# Machine-learning estimates

crystal, space group, case, functional, remark, result
orthorhombic Mg2Ni2Ta, Immm, -, ML-r2SCAN, -, elastic constant C11 200 GPa
orthorhombic HoCoN, Amm2, -, ML-r2SCAN, 4f moments left out, magnitude of the spin polarization at the Fermi level 0.4 %
Ni5Ge3, Cmmm, -, ML-r2SCAN, -, universal anisotropy index (5G_V/GR + KV/KR − 6) 0.79
tetragonal HfTa2InCu4Si8, P4mm, -, ML-r2SCAN, -, lowest bare plasma energy over all polarisations 1.82 eV
tetragonal Ti3Al2, P4/mbm, -, ML-r2SCAN, -, 550 nm reflectance 48.1 %
rhombohedral Na2GeTe3O12, R-3m, -, ML-r2SCAN, -, in-plane electron effective mass m*ab 0.34 mₑ
tetragonal MoCu2Ni9, P4/mmm, -, ML-r2SCAN, -, bulk/shear modulus ratio 2.37
rhombohedral LaAlO3 (lanthanum aluminum oxide), R3c, "V_O, optimal growth conditions for forming the defect", ML-r2SCAN with HSE06 band edges, further charges may be stable, energy of formation for net charge 0 with the electron chemical potential at the VBM 1.43 eV
orthorhombic LuFe2SiC, Cmcm, -, ML-r2SCAN, -, 550 nm reflectance 48.3 %
orthorhombic VMn5Co6, Cmmm, -, ML-r2SCAN, -, interband imaginary permittivity ε″ at 2 eV 24.1
tetragonal Y6Mg6Zn3In2Ga, P-42m, -, ML-r2SCAN, -, width of the energy range where the principal components of Re ε differ in sign 0.000 eV
cubic RhIrZnGe, P-43m, -, ML-r2SCAN, "probably metallic, and in good metals electrons carry most of the heat", minimum lattice thermal conductivity κ_min 0.86 W m⁻¹ K⁻¹
rhombohedral Li3CuRh4S8, R3m, -, ML-HSE06, -, predicted Eg (direct) 1.72 eV
orthorhombic RbNaO, Pnma, -, ML-r2SCAN, -, binding energy of the electron polaron 104 meV
tetragonal Hf4VCu2Rh4Au, P4/mmm, -, ML-r2SCAN, -, elastic constant C44 78.4 GPa
cubic Sc3Ga5O12, Ia-3d, "Ga_Sc, optimal growth conditions for forming the defect", ML-r2SCAN with HSE06 band edges, further charges may be stable, energy of formation for net charge +2 with the electron chemical potential at the VBM -0.05 eV